Surrogate-model predictions for real and hypothetical materials (not simulated directly)

ML-r2SCAN gives a neutral Po vacancy in Bi₆Po₂Te₄Se₃ (C2/m) (Po-rich) an energy of formation of 1.6 eV.
ML-r2SCAN+rVV10 predicts that a neutral Mg vacancy in Li₂Mg₅S₆ (P4₂/nmc) (Mg-rich) has an energy of formation of 6.0 eV.